# Estimates from a network trained on simulations for real and hypothetical materials (not simulated directly)

At the ML-r²SCAN level, SrSc4Po6 (Cmcm) shows a colour CIELAB (L*) of 68.0.
At the ML-r²SCAN level, GeTa4Te4S4 (F-43m) shows a vibrational free energy (100 K) of 28.3 meV/atom.